# Predictions of a model fitted to DFT for real and hypothetical materials (not first-principles results)

ML-r2SCAN run on Co0.79B0.11Fe0.1 glass (remark: a learned potential made the glass; the modulus is about 15% above a fully relaxed glass's) finished: Young's modulus = 162 GPa
ML-r²SCAN+rVV10 run on amorphous Sn0.56Ti0.26Mg0.11Hf0.07O1.89 (remark: a learned potential made the glass) finished: Young's modulus = 129 GPa
ML-r2SCAN run on Ti0.36Al0.25Co0.21P0.18 glass (remark: a learned potential made the glass; the modulus is about 15% above a fully relaxed glass's) finished: Young's modulus = 154 GPa
ML-r²SCAN+rVV10 run on amorphous S0.6Se0.22Ge0.18 (remark: a learned potential made the glass) finished: Young's modulus = 11.2 GPa
ML-r²SCAN+rVV10 run on amorphous C18B33N24Si25 at 2.329 g/cm³ (remark: a learned potential made the glass) finished: Young's modulus = 189 GPa
ML-r²SCAN+rVV10 run on amorphous La0.54Sr0.41Nb0.05O1.34 (remark: a learned potential made the glass) finished: Young's modulus = 63 GPa
ML-r²SCAN+rVV10 run on amorphous silicon aluminum oxynitride (Si0.56Al0.44O0.712N0.712) (remark: a learned potential made the glass) finished: Young's modulus = 181 GPa
ML-r²SCAN+rVV10 run on amorphous Al0.43Hf0.35Ge0.14In0.08O1.75 (remark: a learned potential made the glass) finished: Young's modulus = 137 GPa